Machine-learning estimates for materials that may not exist (not first-principles results):

Formula	Space group	Method	E_coh per atom [eV/atom]
LaCo3Si2	#74	ML-r2SCAN meta-GGA	5.13